Surrogate-model predictions

Crystal; Symmetry; System; Theory; Remark; Result
gallium nitride GaN; -; pair made of Ga-site Si and a Ni interstitial; ML-HSE06; shallow levels aren't counted; trap level Et − Ev (2+/+) 1.23 eV
4H-SiC; -; pair made of Si-site In and a H interstitial; ML-predicted HSE06; shallow levels aren't counted; trap level Et − Ev (0/2-) 2.55 eV
zinc-blende AlAs; F-43m; F on As's site next to interstitial O; ML-HSE06; shallow levels aren't counted; trap level Et − Ev (0/2-) 1.94 eV
β-Si3N4; -; pair made of Si-site Li and Si-site Y; ML-HSE06; shallow levels aren't counted; trap level Et − Ev (3-/4-) 3.53 eV
C-type Sc2O3; -; pair made of O-site P and a H interstitial; ML-HSE06; shallow levels aren't counted; trap level Et − Ev (4+/2+) 2.09 eV
alpha-quartz SiO2; P3221; Ca on Si's site next to Fe on Si's site; ML-HSE06; shallow levels aren't counted; trap level Et − Ev (-/2-) 3.47 eV
monoclinic Ga2O3; -; pair made of Ga-site Li and a Cu interstitial; estimated HSE06; shallow levels aren't counted; trap level Et − Ev (+/0) 1.13 eV
Ge; -; pair made of S on a lattice site and an O interstitial; surrogate HSE06; shallow levels aren't counted; trap level Et − Ev (2+/+) 0.28 eV